Machine-learning estimates, not calculations

At the ML-estimated r2SCAN+rVV10 level, P63/mmc Zn(0001) on I4/mmm La2O2Te(101) (remark: this method failed a lab check: work of separation) shows a work per unit area to separate the interface into two free surfaces of 0.7 J/m2.
At the ML-estimated r2SCAN+rVV10 level, Nb(100) on Be(0001) shows a work per unit area to separate the interface into two free surfaces of 3.5 J/m2.
At the ML-estimated r2SCAN+rVV10 level, P63/mmc V2AlC(10-10) on R3c Ag3AsS3(11-20) (remark: this method failed a lab check: work of separation) shows a work per unit area to separate the interface into two free surfaces of 1.4 J/m2.
According to ML-estimated r2SCAN+rVV10, Nb₃Sn(100) on CoSn(101̄0) has a work per unit area to separate the interface into two free surfaces of 3.6 J/m2.
At the ML-estimated r2SCAN+rVV10 level, an Y(0001) coating on BaF₂(110) (remark: this method failed a lab check: a work of adhesion's change between two substrates) shows a reversible work per unit area to separate the interface into two free surfaces of 0.8 J/m2.
According to ML-estimated r2SCAN+rVV10, Rh₂P(111) on hexagonal Co(101̄1) has a work per unit area to separate the interface into two free surfaces of 2.9 J/m2.
According to ML-estimated r2SCAN+rVV10, Cmmm Nb5B6(010) on P42/mnm NiF2(110) (remark: this method failed a lab check: work of separation) has a work per unit area to separate the interface into two free surfaces of 1.5 J/m2.
At the ML-estimated r2SCAN+rVV10 level, SrPd₅(0001) on PdCu₃(111) shows a work per unit area to separate the interface into two free surfaces of 3.4 J/m2.
At the ML-estimated r2SCAN+rVV10 level, TiAl₃(112) on Ta₂N(101̄0) shows a work per unit area to separate the interface into two free surfaces of 3.8 J/m2.
At the ML-estimated r2SCAN+rVV10 level, a La(001) coating on Li₂O(110) (remark: this method failed a lab check: a work of adhesion's change between two substrates) shows a reversible work per unit area to separate the interface into two free surfaces of 0.9 J/m2.
According to ML-estimated r2SCAN+rVV10, MgPd(110) on Hf₂Te(001) has a work per unit area to separate the interface into two free surfaces of 1.5 J/m2.
According to ML-estimated r2SCAN+rVV10, HfN(100) on Pd₄S(001) has a work per unit area to separate the interface into two free surfaces of 3.3 J/m2.
At the ML-estimated r2SCAN+rVV10 level, R-3c Ti2O3(0001) on P6/mmm MgB2(10-11) shows a work per unit area to separate the interface into two free surfaces of 2.2 J/m2.
At the ML-estimated r2SCAN+rVV10 level, bcc W(110) on Cu₂ZnGeSe₄(101) (remark: this method failed a lab check: work of separation) shows a work per unit area to separate the interface into two free surfaces of 2.7 J/m2.
At the ML-estimated r2SCAN+rVV10 level, P63/mmc La(0001) on Pm-3m ThRh3(111) shows a work per unit area to separate the interface into two free surfaces of 3.2 J/m2.
At the ML-estimated r2SCAN+rVV10 level, Fm-3m Cu(111) on Fm-3m ThN(100) shows a work per unit area to separate the interface into two free surfaces of 2.4 J/m2.